Approximate values from a learned model for materials that may not exist.

ML-PBEsol run on Ba₂Sr₇CaIr₂Au₄O₂₀ (space group P1̄) finished: bulk elastic modulus = 103 GPa
ML-r2SCAN with HSE06 band edges run on Er₂Ti₂O₇ (space group C2/m), silver on the titanium site, in the growth that favours it most (remark: further charges may be stable) finished: formation energy with the Fermi level at midgap = 2.94 eV